Approximate values: calculated results with some random noise added.

Modelling Zr on Hf's site next to interstitial Li in monoclinic HfO2 (P21/c) (remark: some electrons of Zr_Hf–Li_i(0) may be the host's own) with approximate HSE06, one finds that the complex binding energy (positive means attraction) for neutral pair from neutral constituents is 0.4 eV.
For a system consisting of Mg_Si-Ga_Si in α-quartz silica, the approximate PBE0 complex binding energy (positive means attraction) for Ga_Si^{-1} + Mg_Si^{-1} -> (Ga_Si-Mg_Si)^{-2} is about 0.12 eV.
[approximate HSE06] The complex binding energy (positive means attraction) for neutral pair from neutral constituents for Mg_In-Be_In in ZB indium phosphide is -0.5 eV.
Using approximate HSE06 with spin–orbit coupling, we find that the electron barrier from Si0.46875Ge0.53125 into Si0.875Sn0.125 for Si0.46875Ge0.53125/Si0.875Sn0.125 on Si0.25Ge0.75(001) is -0.5 eV.
The value we adopt for the approximate r²SCAN+rVV10 with HSE06 band edges electron barrier from SnSe2 into BiITe of 1L-BiITe/1L-SnSe2 is about 0.43 eV.
The table lists the approximate HSE06 energy difference, bulk interstitial in GaAs minus principal interface site for Li as an interstitial at the interface of GaAs on Ge(110) (1.46×10¹⁴ per cm²) as 0.13 eV.
Approximate r²SCAN with HSE06 band edges puts the Schottky barrier height for electrons for V on ZnO(000-1) (remark: this method failed its lab check) at 0.35 eV.
Approximate r2SCAN puts the partition energy E_part (in Al0.25Ga0.75N − in GaN) for C in place of N at the interface of Al0.25Ga0.75N on GaN(0001) (2.85×10¹⁴ per cm²) at about 0.3 eV.
System: N_C-C_Si in 3C-silicon carbide (F-43m); functional: approximate HSE06; complex binding energy (positive means attraction) for neutral pair from neutral constituents: about 0.23 eV.
Approximate HSE06 | diffusion of zinc-site scandium via zinc vacancies in wurtzite zinc oxide (P63mc, charge state -1) | energy barrier for migration within the (0 0 1) plane | 1.2 eV
For V_Ga-Al_Zn in monoclinic InGaZnO4 (IGZO) (P2/m, atomically ordered alloy) (remark: Al_Zn–v_Ga can rearrange into a lower defect), we find the approximate r2SCAN metastable charge-state transition level (-1/0) referenced to the VBM to be -0.14 eV.
Turning to the interface of Ge on Si0.25Ge0.75(001) (remark: the alloy is an ordered stand-in), the approximate HSE06 hole barrier from Ge into Si0.25Ge0.75 amounts to about 0.25 eV.
In this work, the site energy w.r.t. the main interface site (substitutional, 1st Ge atomic layer) for Cl as an interstitial at the interface of Ge on Si(111) (1.95×10¹⁴ per cm²) (remark: another sort of site lies lower) at the approximate HSE06 level is about -0.52 eV.
Q: What is the approximate r²SCAN (VASP, mesh ang: 32) mean segregation energy ΔE_seg per point defect for the C-doped Co Σ27(115) grain boundary (compact substitutional site)? A: -0.91 eV.
If you need the charge-state transition level (-2/0) referenced to the VBM for V_Sb-Si_Sb in zinc-blende gallium antimonide (F-43m) (remark: Si_Sb–v_Sb(-2) can rearrange into a lower defect; the host may rearrange around Si_Sb–v_Sb(-2); Si_Sb–v_Sb can rearrange into a lower defect), approximate HSE06 gives about 1.1 eV.
Method: approximate r2SCAN; property: most negative segregation energy; structure: the N impurity in HCP Co at T = 700 K; value: -0.80 eV.
The approximate r2SCAN value of the energy to transfer the dopant from the GaN interior to the interface for Bi in place of N at the interface of Al0.25Ga0.75N on GaN(0001) (2.85×10¹⁴ per cm²) is about -0.03 eV.
[approximate HSE06] The complex binding energy (positive means attraction) for neutral pair from neutral constituents for P_In-Be_In in cubic indium phosphide (F-43m) is 1.77 eV.
